# Surrogate-model predictions (not simulated directly)

Ba2CoNbO6 (No. 67) / ML-r2SCAN+U / mean electron effective mass 4.6 m_e
C11F14ClN3O (No. 4) / ML-r2SCAN+rVV10 / mean electron effective mass 7.6 m_e
Bi2Al8O15 (No. 15) / ML-r²SCAN / mean electron effective mass 1.01 m_e
Sr2NiPdO4 (Fdd2) / ML-r2SCAN+U / mean electron effective mass 3.2 m_e
FrTl2ZnF6 (No. 12) / ML-r²SCAN / mean electron effective mass 3.2 m_e
YB2O4(OH) (P31) / ML-r²SCAN / mean electron effective mass 1.87 m_e
CsNaSiS3 (P-1) / ML-r2SCAN+rVV10 / mean electron effective mass 1.38 m_e
Pb(O2)2 (No. 5) / ML-r²SCAN / mean electron effective mass 1.10 m_e
Rb4RuF6 (No. 92) / ML-r²SCAN / mean electron effective mass 2.52 m_e
Gd3BiAs4O16 (No. 11) / ML-r²SCAN / mean electron effective mass 2.24 m_e
lithium monophosphide (No. 14) / ML-r²SCAN / mean electron effective mass 0.49 m_e
SnGeTcO6 (No. 102) / ML-r²SCAN / mean electron effective mass 2.13 m_e
FeSe6O13 (No. 148) / ML-r2SCAN+U / mean electron effective mass 11.9 m_e
SrHgCa2F8 (Pmmm) / ML-r²SCAN / mean electron effective mass 0.75 m_e
Ra3Se2O9 (No. 17) / ML-r²SCAN / mean electron effective mass 0.52 m_e
OSi2Br (P21/c) / ML-r2SCAN+rVV10 / mean electron effective mass 0.75 m_e